Machine-learning estimates for known or invented materials (not calculations)

Mg3VIn (space group C2/m)
functional: ML-DFT-r2SCAN
plasma frequency: 2.89 eV

Br2Ce2Te (space group P4/nmm)
functional: ML-r2SCAN+rVV10, from the Fermi surface
mean plasma frequency: 1.96 eV

Ag6Pd3Zn2 (space group F-43m)
functional: ML-DFT-r2SCAN
plasma frequency: 6.00 eV

LaMg2Pd2Zn2 (space group P21212)
functional: ML-DFT-r2SCAN
plasma frequency: 4.12 eV

Pd7Ti (space group Fm-3m)
functional: ML-DFT-r2SCAN
plasma frequency: 4.18 eV

PtSb3Zr5 (space group P63/mcm)
functional: ML-DFT-r2SCAN
plasma frequency: 2.81 eV

Au3GaRu (space group P21/m)
functional: ML-DFT-r2SCAN
plasma frequency: 4.03 eV

Fe2ZnZr6 (space group Immm)
functional: ML-DFT-r2SCAN
plasma frequency: 1.84 eV

CuN3Sc4 (space group P63/mmc)
functional: ML-DFT-r2SCAN
plasma frequency: 2.93 eV

Gd5Ge3In2Pd10 (space group Pnma)
functional: ML-DFT-r2SCAN
plasma frequency: 2.46 eV

Pt2RhTi (space group P4/mmm)
functional: ML-DFT-r2SCAN
plasma frequency: 4.60 eV

CLi2NTi4 (space group C2/m)
functional: ML-DFT-r2SCAN
plasma frequency: 2.73 eV

ZrAl2 (zirconium dialuminide) (space group Fd-3m)
functional: ML-DFT-r2SCAN
plasma energy in r2SCAN: 2.12 eV

Ga3Ir2P (space group P4/mmm)
functional: ML-DFT-r2SCAN
plasma frequency: 5.48 eV

La6BiAs2P3 (space group C2/m)
functional: ML-r2SCAN+rVV10
plasma frequency: 0.71 eV

AgCuNb5Pd2Pt2 (space group Immm)
functional: ML-DFT-r2SCAN
plasma frequency: 5.31 eV